Learned estimates of DFT results for possibly hypothetical materials (not first-principles results):

Formula	Space group	Case	Method	Valence band maximum below the vacuum level [eV]
(010) AsF3 surface	Cmcm	from the bulk band edges	ML-r²SCAN+rVV10	8.2
(001) Sr2YNbO6 surface	P21/c	from the bulk band edges	ML-HSE06 hybrid DFT	5.9
Cs4SnS4	P-43n	(110) surface, from the bulk band edges	ML-r²SCAN+rVV10	3.9
LiTaF6	R-3	(10-14) surface, from the bulk band edges	ML-r2SCAN meta-GGA	11.1
(10-11) LiSr3TcO6 surface	R-3c	from the bulk band edges	ML-r2SCAN meta-GGA	2.9
(10-10) Ba3MnSb2O9 surface	P63/mmc	from the bulk band edges	ML-HSE06 hybrid DFT	4.2
CaYAgTe3	P21/m	(10-1) surface, from the bulk band edges	ML-r²SCAN+rVV10	4.0
MgHgSe2	Cm	(010) surface, from the bulk band edges	ML-HSE06 hybrid DFT	6.3
(10-1) C4H4N2O3 surface	P21/c	from the bulk band edges	ML-r²SCAN+rVV10	6.4
(001) Zn2Mn(BO3)2 surface	C2/m	from the bulk band edges	ML-r²SCAN+U	5.0
(0001) Ca3Ta4O12F2 surface	R-3m	from the bulk band edges	ML-HSE06 hybrid DFT	8.2
(010) K2UTeS7 surface	Ama2	from the bulk band edges	ML-HSE06 hybrid DFT	5.1